| compound | symmetry | functional | remark | predicted bandgap energy [eV] |
|---|---|---|---|---|
| monoclinic Mg3Sc2Zn3Ge2Rh3 | C2 | ML-r²SCAN | - | 0.0 |
| orthorhombic ZrRu | Cmcm | ML-GGA-PBEsol | - | 0.0 |
| cubic RhH2 | Fm-3m | ML-r²SCAN | - | 0.0 |
| orthorhombic Sr4PtAg3 | Pmm2 | ML-r²SCAN | - | 0.0 |
| orthorhombic RbNbW2O9 | Cmm2 | ML-GGA-PBEsol | - | 1.9 |
| tetragonal La6Dy4Mg10Te6Se9 | P4/mmm | ML-r2SCAN+rVV10 | 4f levels left out | 0.0 |
| Yb2Zn3Ge3 | C2/m | ML-r²SCAN | - | 0.0 |
| orthorhombic Al2Ti6O15 | Pmm2 | ML-r2SCAN+U | - | 2.6 |
| orthorhombic In4SnTe7 | Pmn21 | ML-r2SCAN+rVV10 | - | 1.3 |
| trigonal CoCuNi2As4 | P-3m1 | ML-r²SCAN | - | 0.0 |
| tetragonal Ca8Mg4V3Ir9 | I4/mmm | ML-r²SCAN | - | 0.0 |
| TiV2Al | Pmmm | ML-r²SCAN | - | 0.0 |
| orthorhombic Ca15Mg12Ag8Ge8Pt12 | C2221 | ML-r²SCAN | - | 0.0 |
| orthorhombic MgTi3Ga2 | Cmcm | ML-r²SCAN | - | 0.0 |
| tetragonal Fe3CuNiRh | I4/mmm | ML-r²SCAN | - | 0.0 |
| Ca3Sn5 | Cmcm | ML-r²SCAN | - | 0.0 |